K₃BiAs₆Se₁₂ (No. 147) / ML-r²SCAN and PBEsol+U / lattice contribution to the static dielectric constant 5.9
SrVO₃F (No. 146) / ML-DFT (r2SCAN) / lattice contribution to the static dielectric constant 9.6
C20H24N2O6 (P-1) / ML-DFT (r2SCAN) / lattice contribution to the static dielectric constant 1.29
scandium thorium oxide Sc₂ThO₅ (No. 62) / ML-DFT (r2SCAN) / lattice contribution to the static dielectric constant 27.4
Si₃Ni₂WS₃O₂₁ (No. 2) / ML-r²SCAN+U and HSE06 / lattice contribution to the static dielectric constant 3.58
Ba₃Ga₃TaTi₂O₁₄ (No. 150) / ML-DFT (r2SCAN) / lattice contribution to the static dielectric constant 14.0
Sr3DyGaO6 (R-3c) / ML-DFT (r2SCAN) / lattice contribution to the static dielectric constant 11.9
barium ruthenium sulfide BaRuS₃ (No. 18) / ML-r²SCAN and HSE06 / lattice contribution to the static dielectric constant 10.1
LaCrSO₆ (No. 163) / ML-PBEsol+U / lattice contribution to the static dielectric constant 11.7
Ba₃Sr₂C₃O₁₁ (No. 2) / ML-DFT (r2SCAN) / lattice contribution to the static dielectric constant 8.8
Na₂Se₂O₇ (No. 15) / ML-DFT (r2SCAN) / lattice contribution to the static dielectric constant 3.14
SrMn(AsO₄)₂ (No. 12) / ML-DFT (r2SCAN) / lattice contribution to the static dielectric constant 8.9
Ra₃Co₂Ge₄O₁₄ (No. 5) / ML-r²SCAN+U and HSE06 / lattice contribution to the static dielectric constant 7.9
scheelite GdTaO₄ / ML-r²SCAN and HSE06 / lattice contribution to the static dielectric constant 15.5
barium silver zirconium sulfide BaAg₂ZrS₄ (No. 23) / ML-r²SCAN and r²SCAN+rVV10 / lattice contribution to the static dielectric constant 6.7
Sr2WN3 (P-1) / ML-DFT (r2SCAN) / lattice contribution to the static dielectric constant 8.9
LaInFeBiO₆ (No. 2) / ML-r²SCAN+U and HSE06 / lattice contribution to the static dielectric constant 28.6
ScP₃O₉ (No. 11) / ML-DFT (r2SCAN) / lattice contribution to the static dielectric constant 3.29
K2NaLa2V3O12 (C2/c) / ML-DFT (r2SCAN) / lattice contribution to the static dielectric constant 7.9
AlGeWAuO7 (R3) / ML-PBEsol+U / lattice contribution to the static dielectric constant 7.3
barium titanium selenide Ba₂TiSe₄ (No. 11) / ML-r²SCAN and r²SCAN+rVV10 / lattice contribution to the static dielectric constant 6.4
Fe2PdO5 (C2/c) / ML-r²SCAN+U and HSE06 / lattice contribution to the static dielectric constant 10.4
Sr2NiWO6 (C2/m) / ML-r²SCAN+U and HSE06 / lattice contribution to the static dielectric constant 15.2
sodium lithium zinc chloride NaLiZn₂Cl₆ (No. 15) / ML-r²SCAN and r²SCAN+rVV10 / lattice contribution to the static dielectric constant 3.22
ordered Mg₀.₅Zn₀.₅Te (No. 8) / ML-DFT (r2SCAN) / lattice contribution to the static dielectric constant 2.54
manganese scandium vanadium oxide Mn₃Sc₄V₆O₂₄ (No. 2) / ML-r²SCAN+U and HSE06 / lattice contribution to the static dielectric constant 9.7
barium platinum oxide Ba₂Pt₃O₈ (No. 166) / ML-DFT (r2SCAN) / lattice contribution to the static dielectric constant 4.8
cesium calcium arsenide CsCaAs (No. 189) / ML-r²SCAN and r²SCAN+rVV10 / lattice contribution to the static dielectric constant 6.2
WPOF₉ (No. 14) / ML-r²SCAN and r²SCAN+rVV10 / lattice contribution to the static dielectric constant 2.03
La3(TeO6)(BO3) (I-43m) / ML-DFT (r2SCAN) / lattice contribution to the static dielectric constant 10.4
Ga₂GeTe (No. 142) / ML-r²SCAN and r²SCAN+rVV10 / lattice contribution to the static dielectric constant 2.71
CaCoSeO5 (C2/c) / ML-r²SCAN+U and HSE06 / lattice contribution to the static dielectric constant 8.6